silicon boron aluminum zirconium oxide glass (B/(Si+B+Al+Zr) = 0.23, Al/(Si+B+Al+Zr) = 0.11, Zr/(Si+B+Al+Zr) = 0.04) by ML-r²SCAN+rVV10 (remark: a learned potential made the glass) => Young modulus 57 GPa
Se-Sb-Sn glass (22 at.% Sb and 18 at.% Sn, balance Se) by ML-r²SCAN+rVV10 (remark: a learned potential made the glass) => Young modulus 21.5 GPa